ML estimates for real and hypothetical materials (not simulated directly)

* β-Al1.25In0.5Ga0.25O3/β-AlIn0.25Ga0.75O3 on β-AlGaO3(001): an ML model of a dielectric-dependent hybrid + SOC (remark: this method failed a lab check) valence band offset of the first layer with respect to the second layer 0.1 eV
* La$_{0.5}$Bi$_{0.5}$LuO$_3$/BaTiO$_3$ heterojunction on a (001) Sr$_{0.5}$Pb$_{0.5}$TiO$_3$ substrate: an ML model of a dielectric-dependent hybrid + SOC (remark: this method failed a lab check) valence band offset of the first layer with respect to the second layer 1.0 eV
* β-Al$_{0.75}$In$_{0.25}$GaO$_3$/β-Al$_{0.5}$In$_{0.25}$Ga$_{1.25}$O$_3$ heterojunction on a (001) β-Ga$_2$O$_3$ substrate: an ML model of a dielectric-dependent hybrid + SOC (remark: this method failed a lab check) valence band offset of the first layer with respect to the second layer -0.1 eV
* AgNbO$_3$/KTaO$_3$ heterojunction on a (001) SrZrO$_3$ substrate: an ML model of a dielectric-dependent hybrid + SOC (remark: this method failed a lab check) valence band offset of the first layer with respect to the second layer 0.6 eV